# Surrogate-model predictions for known or invented materials (not first-principles results)

Calculations on CrUS6 (space group I41/amd) with ML-r²SCAN+rVV10 yield a calculated density of 4.83 g cm⁻³. With ML-hybrid DFT (HSE06), we obtain for Li3Ga2Cu3Te4S12 (space group P-1) a calculated density of 3.77 g cm⁻³. With ML-DFT (r2SCAN), we obtain for Ni15OsCa2Zn2 (space group R-3m) a calculated density of 8.48 g cm⁻³. With ML-r²SCAN+rVV10, we obtain for RhV11O48 (space group C2) a calculated density of 2.92 g cm⁻³. With ML-DFT (r2SCAN), we obtain for La4Mg3In (space group R-3m) a calculated density of 4.94 g cm⁻³. Calculations on In2Sn2O7 (space group C2/c) with ML-hybrid DFT (HSE06) yield a calculated density of 6.13 g cm⁻³. Calculations on Be2Ga2PN5 (space group Cc) with ML-r²SCAN+rVV10 yield a calculated density of 4.72 g cm⁻³. With ML-DFT (r2SCAN), we obtain for Na4Rh3AuF16 (space group C2/c) a calculated density of 4.55 g cm⁻³. With ML-hybrid DFT (HSE06), we obtain for YMg7Fe2CuO11 (space group P-1) a calculated density of 4.48 g cm⁻³. Calculations on LaCu5Sn (space group Imm2) with ML-DFT (r2SCAN) yield a calculated density of 8.24 g cm⁻³. With ML-r²SCANh, we obtain for TiGe2N4 (space group P63/mmc) a calculated density of 5.17 g cm⁻³. With ML-r²SCAN+rVV10, we obtain for BaTaAs (space group P4/nmm) a calculated density of 7.30 g cm⁻³. With ML-hybrid DFT (HSE06), we obtain for alpha-BaSn(PO4)2 a calculated density of 4.24 g cm⁻³. Calculations on Sr4Pd3Al (space group Pmm2) with ML-DFT (r2SCAN) yield a calculated density of 4.97 g cm⁻³. With ML-DFT (r2SCAN), we obtain for Ba8Rh3HfO16 (space group Amm2) a calculated density of 6.93 g cm⁻³. With ML-DFT (r2SCAN), we obtain for NaCa4Sn6Rh7Au3 (space group P3m1) a calculated density of 8.58 g cm⁻³. With ML-r²SCAN+rVV10, we obtain for UFe6O12 (space group R-3) a calculated density of 6.19 g cm⁻³. Calculations on Cr3Ga5 (space group Cmcm) with ML-DFT (r2SCAN) yield a calculated density of 6.91 g cm⁻³. With ML-DFT (r2SCAN), we obtain for Ca6Ge5C2 (space group Pmmn) a calculated density of 3.48 g cm⁻³. With ML-DFT (r2SCAN), we obtain for SrBaAsH (space group P4/nmm) a calculated density of 4.56 g cm⁻³. With ML-DFT (r2SCAN), we obtain for BaNi2P2 (space group C2/c) a calculated density of 5.61 g cm⁻³. Calculations on ordered In2Se0.5Te2.5 (space group Pmmn) with ML-r²SCAN+rVV10 yield a calculated density of 5.84 g cm⁻³. With ML-hybrid DFT (HSE06), we obtain for LiCd2InSe4 (space group Cm) a calculated density of 4.96 g cm⁻³. Calculations on Pd72InSi23 (space group P1) with ML-DFT (r2SCAN) yield a calculated density of 10.1 g cm⁻³.